# Properties predicted by machine learning for real and hypothetical materials

| Compound | Symmetry | Method | Result |
|---|---|---|---|
| Y-Ag-Al compound Y3AgAl2 | No. 123 | ML-r²SCAN | ω_p 3.19 eV |
| CuNiSeTe | No. 115 | ML-r²SCAN | ω_p 4.16 eV |
| V-Au-Ga compound V6AuGa | No. 200 | ML-r²SCAN | ω_p 1.90 eV |
| lanthanum magnesium telluride La6MgTe8 | No. 87 | ML-r²SCAN+rVV10 | ω_p 2.84 eV |
| Pt-Sc-Sn compound PtScSn4 | No. 12 | ML-r²SCAN | ω_p 4.43 eV |
| Sc-Ni-Ir-In compound Sc2NiIrIn4 | No. 38 | ML-r²SCAN | ω_p 3.81 eV |
| WPCo4 | No. 187 | ML-r²SCAN | ω_p 2.41 eV |
| Sc2Pt9Ti | P4/mmm | ML-r²SCAN | ω_p 3.81 eV |
| Sc8Rh2Ir3 | C2/m | ML-r²SCAN | ω_p 2.35 eV |
| yttrium niobium indium arsenide YNb9InAs8 | No. 148 | ML-r²SCAN | ω_p 2.06 eV |
| scandium boride Sc2B | No. 136 | ML-r²SCAN | ħω_p (r²SCAN) 2.48 eV |
| Ta-Fe-Ni-W compound Ta4Fe3Ni3W | No. 4 | ML-r²SCAN | ω_p 1.99 eV |